Estimates, from a fitted model

For each compound: ML-estimated low-frequency dielectric constant; ML-estimated atomic volume [Å³ per atom]; ML-estimated enthalpy of formation ΔH_f [eV atom⁻¹]
Sr2Ti2ZnTe7 | 21.2 30.4 -1.11
VAsO4 | 9.3 12.05 -1.93
IF | 5.7 25.2 -0.87
EuSiTaS6 | 15.4 22.3 -1.31
Re3P7 | 24.4 14.59 -0.47
triclinic S4Br2O15 (space group P1) | 5.9 15.22 -0.77
Sr3Al3NbSi2O14 | 11.1 12.89 -3.34
Sc3Mn8Nb3GeO22 | 21.9 11.48 -2.70
KBiSWO8 | 24.6 14.27 -1.84
Pr4CdTe3O8 | 17.6 18.21 -2.57
LiCu0.9Zn0.1VO4 | 11.8 10.35 -2.04
Ho2CoPtO6 | 14.7 11.55 -2.47
PdV2O6 | 14.1 11.87 -1.95
Ca3MgTi2O8 | 31.9 11.50 -3.37
Hf3Y4O12 | 19.6 12.97 -3.93
Dy3Mn2Cl3O5 | 13.9 16.15 -3.03
CdGe2(BO4)2 | 7.8 10.80 -2.18
SrYb2S4 | 13.6 23.5 -2.28
GeCO4 | 5.1 12.71 -1.68
Zn2.85Cd0.15N2 | 16.1 11.81 -0.09
monoclinic MgHfTa2O8 (space group P2/c) | 19.4 11.49 -3.32
CsNdFe2S5 | 14.4 24.6 -1.31
monoclinic Li3Nd2Ga3O9 (space group P21/c) | 15.4 11.24 -2.72
SmSc0.71Bi0.29O3 | 34.4 13.53 -3.40
NdNbGeO6 (space group Pnma) | 23.1 12.77 -2.90
Sr2GdTaO6 | 28.4 14.32 -3.45
Sr(BrO3)2 | 6.9 16.37 -0.82